The numbers that follow are not calculations or measurements: all are machine-learned estimates of what the specified method would give. Some random noise has been added.

For Na on Zn's site next to interstitial Ta in zinc-blende ZnSe (F-43m), ML-estimated HSE gives the E_bind (neutral defects, positive = bound) as 2.7 eV.
Question: For amorphous Zr0.7La0.3O1.85 on Si(001) with an extra Al atom between lattice sites at the interface (remark: an idealized interface; a learned potential made the glass), what is the best-site segregation energy in ML-estimated r²SCAN? Answer: about -3.51 eV.
Here the sequential binding energy (energy with which the preformed neutral cluster holds one further neutral interstitial) for a dopant-vacancy complex of composition In2V in Ge after capturing an interstitial W atom is given by ML-estimated HSE as 2.38 eV.
In the case of an extra vanadium atom between lattice sites at the plane of contact between VGe2 and Si(001) (remark: an idealized interface), the bulk-to-interface transfer energy (dopant energy at the best interface site minus that in the semiconductor) from ML-estimated r²SCAN is -2.3 eV.
The entry for a complex of a Cl dopant on an O site and interstitial S in hexagonal La2O3 records the ML-estimated HSE pairing energy (positive if bound) for neutral pair from neutral constituents as 2.84 eV.
Within ML-estimated HSE, the attachment energy (one extra neutral interstitial joining a neutral cluster, positive if bound) for a complex of one vacancy and four Zn on adjoining lattice sites in diamond cubic silicon after capturing the Hf_i defect comes to about 2.43 eV.
The entry for one Te atom in place of a host Ge atom located at the Ge(111)/Rh2Ge boundary (remark: an idealized interface) records the ML-estimated r²SCAN segregation energy (final minus initial energy as the dopant leaves the semiconductor interior for the best interface site) as -2.96 eV.
System: the Nb3Rh/Si(001) heterointerface hosting Te at a site normally held by Si (remark: an idealized interface); functional: ML-estimated r²SCAN; best-site segregation energy (interface minus semiconductor interior): -1.1 eV.
Next is Cd on Si's site next to interstitial vanadium in diamond cubic Si (Fd-3m), where ML-estimated HSE puts the binding energy (positive if they attract) (between neutral defects) at 2.21 eV.
Based on ML-estimated HSE, the binding energy (positive if they attract) (between neutral defects) for a pair made of a substitutional Pd dopant and a substitutional Li dopant (Pd_{Si}–Li_{Si}) in silicon-I is estimated at 1.6 eV.
